ML-r2SCAN gives Sc<sub>4</sub>AlC<sub>2</sub>S (space group P-6m2, no. 187) an estimated band gap of 0.00 eV.
ML-r2SCAN+rVV10 predicts that Nb<sub>3</sub>Cl<sub>7</sub> (space group Cmce, no. 64) has an estimated band gap of 0.96 eV.
ML-r2SCAN gives Ag<sub>2</sub>Mg<sub>3</sub>F<sub>8</sub> (space group F-43m, no. 216) an estimated band gap of 2.54 eV.
ML-r2SCAN predicts that ZrAg<sub>3</sub>In (space group P4mm, no. 99) has an estimated band gap of 0.00 eV.